Within ML-r2SCAN with HSE06's shift, a-Hf-Pb-O (cation ratio Hf:Pb = 90:10) (remark: a learned potential made the glass; this method failed a lab check) is found to have a predicted Tauc bandgap Eg of 4.58 eV. a-Si₃₁.₉Zr₆.₅O₃₀.₈N₃₀.₈ was studied in ML-r2SCAN with HSE06's shift (remark: a learned potential made the glass; this method failed a lab check), where its predicted Tauc bandgap Eg equals 3.77 eV. a-Al₁₆.₆Hf₁₃.₄Mg₅.₁Si₄.₃O₅₀.₉N₉.₇ was studied in ML-r2SCAN with HSE06's shift (remark: a learned potential made the glass; this method failed a lab check), where its predicted Tauc bandgap Eg equals 4.66 eV. Within ML-r2SCAN with HSE06's shift, a-Al₃₂.₉Zr₉.₈O₃₃.₈N₂₃.₅ (remark: a learned potential made the glass; this method failed a lab check) is found to have a predicted Tauc bandgap Eg of 3.89 eV. amorphous Hf17Se49Te34 was studied in ML-r2SCAN with HSE06's shift (remark: a learned potential made the glass; this method failed a lab check), where its predicted Tauc bandgap Eg equals 1.07 eV. Within ML-r2SCAN with HSE06's shift, a-Si₃₁.₃Sr₆O₅₀.₈N₁₁.₉ (remark: a learned potential made the glass; this method failed a lab check) is found to have a predicted Tauc bandgap Eg of 5.67 eV. Within ML-r2SCAN with HSE06's shift, a-(Te₀.₅₇Ti₀.₄₃)O₂ (remark: a learned potential made the glass; this method failed a lab check) is found to have a predicted Tauc bandgap Eg of 3.59 eV. Within ML-r2SCAN with HSE06's shift, a-Si₁₉.₉Ca₈.₁La₇.₃Ta₅.₃O₃₄.₅N₂₅ (remark: a learned potential made the glass; this method failed a lab check) is found to have a predicted Tauc bandgap Eg of 4.00 eV. amorphous Si64Se23Te13 was studied in ML-r2SCAN with HSE06's shift (remark: a learned potential made the glass; this method failed a lab check), where its predicted Tauc bandgap Eg equals 1.34 eV. Within ML-r2SCAN with HSE06's shift, amorphous hafnium silicon germanium boron oxide (Hf₀.₄₃Si₀.₃₄Ge₀.₁₇B₀.₀₆O₁.₉₇) (remark: a learned potential made the glass; this method failed a lab check) is found to have a predicted Tauc bandgap Eg of 5.77 eV. Within ML-r2SCAN with HSE06's shift, a-Ge-Se-As (35 at.% Se and 15 at.% As, balance Ge) (remark: a learned potential made the glass; this method failed a lab check) is found to have a predicted Tauc bandgap Eg of 0.62 eV. amorphous Hf78Al13Mg9 oxynitride with 6% N was studied in ML-r2SCAN with HSE06's shift (remark: a learned potential made the glass; this method failed a lab check), where its predicted Tauc bandgap Eg equals 4.72 eV. Within ML-r2SCAN with HSE06's shift, a-S-Ge-Ga-Si (25 at.% Ge, 19 at.% Ga and 9 at.% Si, balance S) (remark: a learned potential made the glass; this method failed a lab check) is found to have a predicted Tauc bandgap Eg of 1.10 eV. amorphous Y-doped Al₂O₃ (5 cation % Y) was studied in ML-r2SCAN with HSE06's shift (remark: a learned potential made the glass; this method failed a lab check), where its predicted Tauc bandgap Eg equals 5.70 eV. a-Al₃₄.₃Ge₈.₆O₃₄.₃N₂₂.₉ was studied in ML-r2SCAN with HSE06's shift (remark: a learned potential made the glass; this method failed a lab check), where its predicted Tauc bandgap Eg equals 4.05 eV. a-Te-Se-Bi (39 at.% Se and 5 at.% Bi, balance Te) was studied in ML-r2SCAN with HSE06's shift (remark: a learned potential made the glass; this method failed a lab check), where its predicted Tauc bandgap Eg equals 0.66 eV.